To the reader: each result here is what a machine-learned model estimates the named functional would give, not a calculation or measurement. Some random noise has been added.

If ML-r2SCAN is used for V2H (relaxed from COD 2300580) on Si(001) with the Ga-on-Si substitution at the interface (remark: an idealized interface), the resulting energy of segregation (dopant at the optimal interface site minus dopant in the semiconductor) is -1.0 eV.
In the case of zinc-blende InP with the Be-on-In substitution sitting right next to Be at a site normally held by In, the binding energy (neutral pair relative to its separate neutral parts, positive if bound) from ML-HSE06 is 0.1 eV.
Note that the ML-r2SCAN segregation energy (final minus initial energy as the dopant leaves the semiconductor interior for the best interface site) for one Zn atom in an interstitial position at the buried interface of Al-covered Si(110) (remark: an idealized interface) is -2.46 eV.
The value we adopt for the ML-HSE06 neutral-pair binding energy of the first-neighbour pair formed by F at a site normally held by Se and the F_Se substitutional defect in monolayer MoSe2 is about 0.9 eV.
What does ML-HSE06 give for the association energy (energy released on pairing, with all species neutral) of S at a site normally held by O paired with the Au interstitial at nearest-neighbour distance in bixbyite Y2O3? 0.4 eV.
ML-r2SCAN | substitutional B on the Si site at the interface of Sn on Si(111) (remark: an idealized interface) | segregation energy (energy change on moving the dopant from inside the semiconductor to its most stable interface site) | 0.1 eV
According to ML-r2SCAN, the bulk-to-interface segregation energy for a single Mn interstitial at the plane of contact between PtIn2 and Si(001) (remark: an idealized interface) equals -1.50 eV.
System: the Na(110)/Ru-ended caesium chloride-type RuSi(111) interface after the addition of 10.9 Cl atoms per square nanometre (remark: this method has passed no lab check, and failed one on pairs that react); functional: ML-r2SCAN+rVV10; work of separation after relaxation: 1.0 J/m².
According to ML-r2SCAN, the segregation energy per dopant atom for interstitial F at the plane of contact between amorphous Hf0.9Si0.1O1.45N0.36 and SiGe(001) (remark: an idealized interface; a learned potential made the glass) equals -2.3 eV.
Going by ML-HSE06, the neutral-pair binding energy (positive when the pair is more stable than its separate neutral parts) for one vanadium atom in an interstitial position as a nearest neighbour of one Y atom in place of a host Zn atom in zinc-blende ZnS should be about 0.76 eV.
As for a substitutional N atom in the interfacial region of SrSi/Si(110) (remark: an idealized interface), the interfacial segregation energy (energy at the preferred interface site, taking the semiconductor interior as zero) with ML-r2SCAN comes out at -2.43 eV.
What does ML-r2SCAN+rVV10 give for the relaxed separation work of Pd(001) bonded to corundum-type Al2O3(11-20) with an amount of B equivalent to 1.00 ML in between (remark: this method failed a lab check: a work of adhesion's change between two substrates)? 1.0 J/m².
If ML-r2SCAN is used for the La(001)/YF3(010) (β-YF3 structure) interface with 4.8 O atoms per square nanometre (remark: not checked against measurements), the resulting film-substrate work of separation (including relaxation, with the impurity remaining on the surface where it is more stable) is 1.2 J/m2.
